# Estimates from a network trained on simulations for possibly hypothetical materials

ML-r2SCAN with HSE06's shift run on amorphous 45.7B2O3·42.5SiO2·9.4Al2O3·2.4P2O5 (remark: a learned potential made the glass; this method failed a lab check) finished: predicted Tauc band gap = 7.70 eV
ML-r2SCAN with HSE06's shift run on amorphous Ge11S89 (remark: a learned potential made the glass; this method failed a lab check) finished: predicted Tauc band gap = 2.46 eV
ML-r2SCAN with HSE06's shift run on amorphous BO0.103N0.931 (remark: a learned potential made the glass; this method failed a lab check) finished: predicted Tauc band gap = 4.71 eV
ML-r2SCAN with HSE06's shift run on amorphous Ge16As24Te60 (remark: a learned potential made the glass; this method failed a lab check) finished: predicted Tauc band gap = 0.66 eV
ML-r2SCAN with HSE06's shift run on amorphous 91.9TiO2·8.1Ta2O5 (remark: a learned potential made the glass; this method failed a lab check) finished: predicted Tauc band gap = 4.05 eV
ML-r2SCAN with HSE06's shift run on amorphous As39Te43Se18 (remark: a learned potential made the glass; this method failed a lab check) finished: predicted Tauc band gap = 0.84 eV
ML-r2SCAN with HSE06's shift run on amorphous La73Si11Hf11Al5 oxide (remark: a learned potential made the glass; this method failed a lab check) finished: predicted Tauc band gap = 5.32 eV
ML-r2SCAN with HSE06's shift run on amorphous Si59P41 oxide (remark: a learned potential made the glass; this method failed a lab check) finished: predicted Tauc band gap = 7.68 eV
ML-r2SCAN with HSE06's shift run on amorphous 75SrO·25WO3 (remark: a learned potential made the glass; this method failed a lab check) finished: predicted Tauc band gap = 4.39 eV
ML-r2SCAN with HSE06's shift run on amorphous Zn42B30Ni28 oxide (remark: a learned potential made the glass; this method failed a lab check) finished: predicted Tauc band gap = 3.83 eV
ML-r2SCAN with HSE06's shift run on amorphous 55.5PbO·39.8HfO2·4.7La2O3 (remark: a learned potential made the glass; this method failed a lab check) finished: predicted Tauc band gap = 3.01 eV
ML-r2SCAN with HSE06's shift run on amorphous Al0.62Si0.38O0.863N0.552 (remark: a learned potential made the glass; this method failed a lab check) finished: predicted Tauc band gap = 5.03 eV
ML-r2SCAN with HSE06's shift run on amorphous Ta36As41S23 (remark: a learned potential made the glass; this method failed a lab check) finished: predicted Tauc band gap = 2.05 eV
ML-r2SCAN with HSE06's shift run on amorphous 76.2HfO2·18TiO2·5.8La2O3 (remark: a learned potential made the glass; this method failed a lab check) finished: predicted Tauc band gap = 4.41 eV
ML-r2SCAN with HSE06's shift run on amorphous Ta48La30Hf22 oxide (remark: a learned potential made the glass; this method failed a lab check) finished: predicted Tauc band gap = 4.99 eV
ML-r2SCAN with HSE06's shift run on amorphous P34La28Zr22Al16 oxynitride with 6% N (remark: a learned potential made the glass; this method failed a lab check) finished: predicted Tauc band gap = 5.15 eV